Estimates from a network trained on simulations for known or invented materials (not calculations):

Calculations on 1L PtSe2 on a RhTe2 electrode with ML-r2SCAN+rVV10 with HSE06 band edges (remark: this method failed a lab check) yield an electron barrier of 0.83 eV.
With ML-r2SCAN+rVV10 with HSE06 band edges, we obtain for 1L SnSe on a Mo (111) electrode (remark: this method failed a lab check) an electron barrier of 0.62 eV.
Calculations on 1L ZrS3 on an Al (100) electrode with ML-r2SCAN+rVV10 with HSE06 band edges (remark: this method failed a lab check) yield an electron barrier of 0.11 eV.
Calculations on 1L SnS on a RhTe2 electrode with ML-r2SCAN+rVV10 with HSE06 band edges (remark: this method failed a lab check) yield an electron barrier of 1.53 eV.
With ML-r2SCAN+rVV10 with HSE06 band edges, we obtain for monolayer Bi2Se3 on 1T-TaS2 (remark: this method failed a lab check) an electron barrier of -0.20 eV.
With ML-r2SCAN+rVV10 with HSE06 band edges, we obtain for 1L PtS2 on a RhTe2 electrode (remark: this method failed a lab check) an electron barrier of 0.88 eV.
With ML-r2SCAN+rVV10 with HSE06 band edges, we obtain for 1L PdS2 on a Td-MoTe2 electrode (remark: this method failed a lab check) an electron barrier of 0.85 eV.
Calculations on 1L SnSe on a Re (10-10) electrode with ML-r2SCAN+rVV10 with HSE06 band edges (remark: this method failed a lab check) yield an electron barrier of 0.55 eV.